According to ML-HSE06 + spin-orbit coupling, GaP0.6875As0.3125/GaP0.9375As0.0625 (substrate: AlAs0.3125Sb0.6875(110)) (remark: this method failed a lab check) has a hole barrier from the first layer into the second of 0.06 eV.
At the ML-HSE06 + spin-orbit coupling level, AlSb0.5625As0.4375/InP (substrate: GaAs0.6875Sb0.3125(001)) (remark: this method failed a lab check) shows a hole barrier from the first layer into the second of 0.57 eV.
According to ML-HSE06 + spin-orbit coupling, Si0.0625Ge0.875Sn0.0625/Si on Si(110) (remark: this method failed a lab check) has a hole barrier from the first layer into the second of 1.15 eV.
At the ML-HSE06 + spin-orbit coupling level, Al0.9375Ga0.0625As0.6875P0.3125/In0.875Al0.125As0.6875P0.3125 (substrate: GaAs(001)) (remark: this method failed a lab check) shows a hole barrier from the first layer into the second of -0.67 eV.
According to ML-HSE06 + spin-orbit coupling, AlP0.75As0.25/Ga0.875In0.125As (substrate: GaAs(001)) (remark: this method failed a lab check) has a hole barrier from the first layer into the second of -0.87 eV.
At the ML-HSE06 + spin-orbit coupling level, AlAs0.5625Sb0.4375/AlSb on InP(110) (remark: this method failed a lab check) shows a hole barrier from the first layer into the second of -0.58 eV.
At the ML-HSE06 + spin-orbit coupling level, Cd0.4375Zn0.5625Se/Mg0.6875Zn0.3125Se (substrate: InP(110)) (remark: this method failed a lab check) shows a hole barrier from the first layer into the second of 0.56 eV.
At the ML-HSE06 + spin-orbit coupling level, Al0.6875In0.3125As/Al0.375In0.625P (substrate: InP(110)) (remark: this method failed a lab check) shows a hole barrier from the first layer into the second of 0.24 eV.
According to ML-HSE06 + spin-orbit coupling, Ga0.375Al0.625Sb/AlSb0.8125As0.1875 (substrate: GaAs(110)) (remark: this method failed a lab check) has a hole barrier from the first layer into the second of 0.35 eV.
According to ML-HSE06 + spin-orbit coupling, Si/Ge0.84375Si0.15625 (substrate: Si0.25Ge0.75(001)) (remark: this method failed a lab check) has a hole barrier from the first layer into the second of -0.49 eV.
At the ML-HSE06 + spin-orbit coupling level, Ge/Ga0.5Al0.5As0.375P0.625 (substrate: Si0.3125Ge0.6875(001)) (remark: this method failed a lab check) shows a hole barrier from the first layer into the second of 1.16 eV.
According to ML-HSE06 + spin-orbit coupling, In0.6875Al0.25Ga0.0625P/In0.875Al0.125As0.25P0.75 (substrate: GaAs(001)) (remark: this method failed a lab check) has a hole barrier from the first layer into the second of -0.32 eV.
At the ML-HSE06 + spin-orbit coupling level, In0.1875Ga0.8125As0.5625P0.4375/ZnSe0.8125S0.1875 (substrate: AlSb(110)) (remark: this method failed a lab check) shows a hole barrier from the first layer into the second of 0.70 eV.
According to ML-HSE06 + spin-orbit coupling, Ga0.625Al0.375As/Zn0.1875Cd0.8125S0.9375Se0.0625 (substrate: InP(001)) (remark: this method failed a lab check) has a hole barrier from the first layer into the second of 1.26 eV.
According to ML-HSE06 + spin-orbit coupling, Ga0.8125In0.1875Sb/GaSb0.8125As0.1875 (substrate: GaSb(001)) (remark: this method failed a lab check) has a hole barrier from the first layer into the second of 0.09 eV.
According to ML-HSE06 + spin-orbit coupling, ZnO/In0.3125Al0.4375Ga0.25N on GaN(0001) (remark: this method failed a lab check) has a hole barrier from the first layer into the second of 0.03 eV.
According to ML-HSE06 + spin-orbit coupling, Al0.8125In0.1875As/Ge0.125Si0.875 (substrate: Si0.53125Ge0.46875(001)) (remark: this method failed a lab check) has a hole barrier from the first layer into the second of -0.14 eV.
At the ML-HSE06 + spin-orbit coupling level, In0.0625Al0.5Ga0.4375As/InAs0.0625P0.9375 on InP(001) (remark: this method failed a lab check) shows a hole barrier from the first layer into the second of 0.29 eV.
At the ML-HSE06 + spin-orbit coupling level, AlSb0.8125P0.1875/Al0.8125Ga0.1875As0.3125Sb0.6875 (substrate: In0.75Ga0.25As(110)) (remark: this method failed a lab check) shows a hole barrier from the first layer into the second of -0.02 eV.
According to ML-HSE06 + spin-orbit coupling, InSb0.5625P0.4375/AlSb0.875As0.125 (substrate: In0.75Al0.25As(001)) (remark: this method failed a lab check) has a hole barrier from the first layer into the second of 0.28 eV.
According to ML-HSE06 + spin-orbit coupling, In0.75Ga0.25As0.8125P0.1875/In0.1875Al0.0625Ga0.75As (substrate: AlAs0.5Sb0.5(001)) (remark: this method failed a lab check) has a hole barrier from the first layer into the second of -0.14 eV.
At the ML-HSE06 + spin-orbit coupling level, InP0.25As0.75/GaSb (substrate: In0.2325Ga0.7675As(001)) (remark: this method failed a lab check) shows a hole barrier from the first layer into the second of -0.86 eV.
At the ML-HSE06 + spin-orbit coupling level, Sn0.125Ge0.875/MgS (substrate: GaAs(001)) (remark: this method failed a lab check) shows a hole barrier from the first layer into the second of 2.54 eV.
At the ML-HSE06 + spin-orbit coupling level, In0.9375Al0.0625As0.1875P0.8125/Al0.5625In0.4375As (substrate: InP(001)) (remark: this method failed a lab check) shows a hole barrier from the first layer into the second of -0.08 eV.